None of the values below was calculated or measured; each is a machine-learned estimate of what the named method would yield. Some random noise has been added.

For the neutral binding energy (referenced to the two isolated neutral defects, positive if pairing is favoured) for a substitutional Zn atom adjacent to a single Cl interstitial in Si (Fd-3m), the ML-HSE06 value is 1.6 eV.
The short answer is that the ML-HSE06 pair stabilization energy (energy saved by combining two neutral defects into a neutral complex) for SiGe, ordered as zinc blende (the real alloy is random) containing a single Li interstitial and interstitial Pt as nearest neighbours is about 0.8 eV.
This section concerns a single vanadium interstitial bound to a vacancy decorated with two Al on adjacent substitutional sites in Si (Fd-3m), whose incremental binding energy (separate cluster and interstitial minus the combined complex, all neutral) in ML-HSE06 is about 2.5 eV.
In the case of the complex formed when an extra Sc atom between lattice sites joins a dopant-vacancy complex of composition N4V in silicon, the sequential binding energy (energy with which the preformed neutral cluster holds one further neutral interstitial) from ML-HSE06 is about 1.2 eV.
